Surrogate-model predictions

tetragonal Mo5Si3(100)/monoclinic ScTaO4(010) junction by surrogate r2SCAN+rVV10 (remark: this method failed a lab check: work of separation) => interfacial work of separation 1.33 J m-2
cubic MgAu(111)/tetragonal Ga2Te5(100) junction by surrogate r2SCAN+rVV10 (remark: this method failed a lab check: work of separation) => interfacial work of separation 1.01 J m-2
hexagonal close-packed Lu(10-11)/cubic TiW(100) [bcc (100)] junction by surrogate r2SCAN+rVV10 => interfacial work of separation 3.2 J m-2
HfO2(011) [Pbca]/rhombohedral La4Ti3O12(0001) junction by surrogate r2SCAN+rVV10 => interfacial work of separation 1.74 J m-2
tetragonal Ti5Si4(101)/monoclinic TaAs2(20-1) junction by surrogate r2SCAN+rVV10 => interfacial work of separation 2.71 J m-2
Fm-3m NdSe(100) on Pmna PdP2O6(010) by surrogate r2SCAN+rVV10 (remark: this method failed a lab check: work of separation) => interfacial work of separation 1.59 J m-2
R-3m NaLuS2(10-14) on Pm-3m BaSnO3(110) by surrogate r2SCAN+rVV10 => interfacial work of separation 0.96 J m-2
TaN(10-11) [P-62m]/D0a Cu3Al(001) junction by surrogate r2SCAN+rVV10 => interfacial work of separation 2.38 J m-2
CuPd(110)/HfO2(210) (polar orthorhombic hafnia type) interface by surrogate r2SCAN+rVV10 (remark: this method failed a lab check: a work of adhesion's change between two substrates) => interfacial work of separation 1.34 J m-2
Ti(0001) on Na2O(110) (antifluorite structure) by surrogate r2SCAN+rVV10 (remark: this method failed a lab check: a work of adhesion's change between two substrates) => interfacial work of separation 2.03 J m-2
R-3m BaNiF6(11-20) on Fm-3m Na2Se(111) by surrogate r2SCAN+rVV10 => interfacial work of separation 0.87 J m-2
hexagonal HfB2(0001)/delafossite PtCoO2(01-12) junction by surrogate r2SCAN+rVV10 => interfacial work of separation 4.62 J m-2
cubic YbHg(110)/cubic Fe(100) junction by surrogate r2SCAN+rVV10 => interfacial work of separation 2.23 J m-2
hexagonal Re(0001)/orthorhombic Rb2PtS2(011) junction by surrogate r2SCAN+rVV10 (remark: this method failed a lab check: work of separation) => interfacial work of separation 0.99 J m-2
rutile-type IrO2(110)/tetragonal Sr4As2O(101) junction by surrogate r2SCAN+rVV10 (remark: this method failed a lab check: work of separation) => interfacial work of separation 1.94 J m-2
tetragonal MnPd(101)/monoclinic Pt3Si(10-1) junction by surrogate r2SCAN+rVV10 => interfacial work of separation 3.45 J m-2
Ni(001) on Al-ended Ti2AlN(0001) (211 MAX structure) by surrogate r2SCAN+rVV10 (remark: this method has passed no lab check, and failed one on pairs that react) => interfacial work of separation 4.83 J m-2
Pm-3m YPd3(100) on Fm-3m ZrC(100) by surrogate r2SCAN+rVV10 => interfacial work of separation 2.8 J m-2
orthorhombic perovskite SrNbO3(101)/tetragonal BaSrTi2O6(110) [perovskite (100)] junction by surrogate r2SCAN+rVV10 (remark: this method failed a lab check: work of separation) => interfacial work of separation 3.31 J m-2
orthorhombic WTe2(001)/cubic Mo3Ga(111) junction by surrogate r2SCAN+rVV10 => interfacial work of separation 1.83 J m-2
cubic YPd3(100)/ReO3-type ScF3(100) junction by surrogate r2SCAN+rVV10 (remark: this method failed a lab check: work of separation) => interfacial work of separation 0.98 J m-2
body-centered cubic Na(110)/tetragonal CuInS2(110) junction by surrogate r2SCAN+rVV10 (remark: this method failed a lab check: work of separation) => interfacial work of separation 1.26 J m-2
Pb(001)/rock salt-type HfN(001) interface by surrogate r2SCAN+rVV10 (remark: this method has passed no lab check, and failed one on pairs that react) => interfacial work of separation 1.37 J m-2
I41/a BaWO4(001) on P-4m2 AlGaAs2(112) [zincblende (110)] by surrogate r2SCAN+rVV10 => interfacial work of separation 0.63 J m-2